A neutral O vacancy in Nb11O13 in P4/mmm (O-rich) was studied in ML-DFT-PBEsol, where its E_form equals 4.80 eV.